ML estimates (not first-principles results).

amorphous Si51Pt40Al9 oxide
functional: ML-r²SCAN with HSE06's shift
remark: a learned potential made the glass; this method failed a lab check
predicted optical gap E_opt from Tauc extrapolation: 4.21 eV

amorphous Fe83W17 oxide
functional: ML-r²SCAN with HSE06's shift
remark: a learned potential made the glass; this method failed a lab check
predicted optical gap E_opt from Tauc extrapolation: 3.89 eV